| crystal | symmetry | system | theory | remark | result |
|---|---|---|---|---|---|
| Os(0001) on SrF2(110) (fluorite structure) | - | - | ML-r²SCAN+rVV10 with HSE06 band edges | - | electron barrier 4.16 eV |
| CdTe/Zn$_{x}$Mg$_{1-x}$Te (x = 0.3125) heterostructure on GaSb(001) | - | - | ML-HSE06 + SOC | this method failed a lab check | electron barrier from the first layer into the second 0.80 eV |
| AuMn$_{2}$Rh$_{10}$ intermetallic | Cmcm | - | ML-DFT (r2SCAN) | - | shear modulus 108 GPa |
| Ge3As2Se6 | R-3m | - | ML-r²SCAN+D4 | - | shear modulus 30.5 GPa |
| zinc hafnium nitride (Zn$_{4}$HfN$_{4}$) | R-3m | (11-20) facet | ML-DFT (r2SCAN) | - | surface energy 1.22 J/m2 |
| BaO$_{6}$SiTe | P312 | Si–Te antisite pair, charge: 0 | ML-DFT (r2SCAN) | - | energy to exchange two nearby atoms 2.27 eV |
| titanium gallium silicide (TiGaSi) | Cmcm | (0 2 1) facet | ML-DFT (r2SCAN) | - | work function 4.29 eV |
| AsBa$_{4}$FeGe$_{3}$Pt$_{3}$ | P2/c | neutral platinum vacancy (V$_{Pt}$), Pt-rich | ML-DFT (r2SCAN) | - | formation energy 1.94 eV |
| amorphous Si79Mg21 oxynitride with 22% N | - | - | ML-DFT (r2SCAN) | a learned potential made the glass | formation energy -2.44 eV/atom |
| cadmium in hexagonal close-packed cobalt at 700 K | - | - | ML-DFT (r2SCAN) | - | free energy of segregation to grain boundaries -0.58 eV |
| Tl(0001) bonded to cuprite-type Cu$_{2}$O(111) | - | - | ML-r²SCAN+rVV10 with HSE06 band edges | - | electron barrier 0.84 eV |
| amorphous Zr$_{0.64}$H$_{0.36}$ (density 1.958 g/cm³) | - | - | ML-r²SCAN+rVV10 | a learned potential made the glass | formation energy -0.32 eV/atom |